{"compound": "MgAl₂C₂(0001)/Y₂SiO₅(101̄) stack", "method": "ML-r²SCAN+rVV10 with HSE06 band edges", "valence band offset E_v(MgAl₂C₂) − E_v(Y₂SiO₅) [eV]": 4.1}